These calculated values have been blurred a little, so none is exact

* hafnium(IV) oxide (No. 29), complex of Sc at the Hf position and Y at the Hf position (Sc_{Hf}–Y_{Hf}): approximate hybrid DFT (HSE06) (remark: the host may rearrange around Sc_Hf–Y_Hf(+1); a lower state of Sc_Hf–Y_Hf(+1) may be missing; the host may rearrange around Sc_Hf(+1); the host may rearrange around Y_Hf(+1)) binding energy Eb (positive = bound) for Fermi level at the host's own trapped hole's level 0.78 eV
* 4H-carborundum, complex of O at the C position and S at the C position (O_{C}–S_{C}): approximate hybrid DFT (HSE06) binding energy Eb (positive = bound) for O_{C}⁰ + S_{C}⁰ ⇌ (O_{C}-S_{C})⁰ 0.95 eV